1. P2₁/m ZrTe₃ (001)/F4̄3m CdS (100): ML-r²SCAN+rVV10 with HSE06 band edges (remark: this method failed a lab check) p-type barrier height 0.69 eV